These calculated values have been blurred a little, so none is exact

- SrTiO3 [I4/mcm], B migration by the interstitial mechanism, tetragonal, charge +3: approximate r2SCAN meta-GGA migration barrier (in all three dimensions) 1.93 eV
- SiC [F-43m], Sb migration by the vacancy mechanism, 3C, on Si's site, paired with a vacancy of Si, charge 0, unpaired electrons: 1: approximate r2SCAN meta-GGA migration barrier (in all three dimensions) 4.9 eV
- bcc tungsten [Im-3m, No. 229], V_W-mediated Co_W diffusion: approximate r2SCAN meta-GGA migration barrier (in all three dimensions) 2.14 eV
- orthorhombic yttrium fluoride [Pnma, No. 62], O_i migration, q=-2: approximate HSE06 hybrid DFT migration barrier (within the (1 0 0) plane) 0.65 eV
- wurtzite aluminum nitride [P63mc, No. 186], Ti_i migration, q=+2, unpaired electrons: 2: approximate HSE06 hybrid DFT (remark: r2SCAN's barrier changed by +0.32 eV from the smaller supercell to the larger, so it may not be converged in the cell's size; The lowest form's or the saddle's largest moves, in the smaller cell and then in HSE06, add up to over 0.8 Å, so HSE06's value is less sure) migration barrier (within the (0 0 1) plane) 2.34 eV
- AlAs [F-43m], H migration by the interstitial mechanism, zinc-blende, charge -1: approximate r2SCAN meta-GGA migration barrier (in all three dimensions) 1.1 eV
- CaF2 [Fm-3m], Al migration by the interstitial mechanism, fluorite-type, charge +1: approximate HSE06 hybrid DFT migration barrier (in all three dimensions) 0.57 eV
- hexagonal boron nitride [P63/mmc, No. 194], V_N-mediated O_N diffusion, q=+2: approximate HSE06 hybrid DFT (remark: The guest and the vacancy have formal charges of one sign, so they may repel, and be kept together only by the definition; At the highest saddle the closed shell isn't the lowest electronic state) migration barrier (within the (0 0 1) plane) 5.84 eV